# Surrogate-model predictions for real and hypothetical materials

- Hg1 Ni4 S5 (space group #156): ML-r2SCAN+rVV10 and r2SCAN max. e31,f (clamped film) 0.48 C m⁻²
- Ba1 Cl1 In1 O3 Sr1 (space group #129), (1 1 1) slab: ML-r2SCAN meta-GGA occupied surface-state energy relative to the VBM 0.265 eV
- Al1 Ga1 Nb1 Zn1 (space group #47): ML-r2SCAN meta-GGA interband imaginary permittivity ε″ at 1.5 eV 13.9
- CsLaGeS4 (space group P212121): ML-r2SCAN+rVV10 and r2SCAN electron polaron coupling constant α 4.1
- Ga2 O22 Ti43 (space group #156): ML-r2SCAN meta-GGA cohesive energy of the solid 6.03 eV atom⁻¹
- NaRh2O4 (space group Pmmn): ML-r2SCAN meta-GGA elastic stiffness constant C13 53 GPa
- Ag5Sb3 (space group Cmcm): ML-r2SCAN meta-GGA CIE L* 84.6
- As1 F1 Na1 Ni1 O4 Rb1 (space group #14): ML-r2SCAN+U vibrational Helmholtz energy A_vib at 1000 K -270 meV atom⁻¹
- C₁₈H₈B₂N₄O₄ (space group #2): ML-r2SCAN+SOC spin-splitting parameter α of the valence band 0.0000 eV Å
- Tl2Nb4O (space group R-3m): ML-r2SCAN+rVV10 D_calc 10.4 g cm⁻³
- UIrSn (space group P-62m): ML-r2SCAN+rVV10 μ0M 0.060 T
- Ca4 Pb4 Se9 Zr1 (space group #64): ML-r2SCAN and r2SCAN+rVV10 maximum polar-mode LO frequency ωLO 247 cm-1
- Li18 N1 O13 S2 Y3 (space group #12): ML-r2SCAN meta-GGA infrared intensity IIR of the strongest IR-active phonon 3160 km/mol
- F6 K1 Se1 (space group #8): ML-r2SCAN meta-GGA cohesive energy with SOC 3.11 eV atom⁻¹
- ordered PbSe₀.₇₅S₀.₂₅ (space group #123): ML-r2SCAN+rVV10 estimated minimum vertical gap between the valence and conduction bands 0.46 eV
- Li4 Ni1 O10 Pt1 Ru1 V1 (space group #3): ML-r2SCAN+U estimated dE_g^dir/d ln V 0.70 eV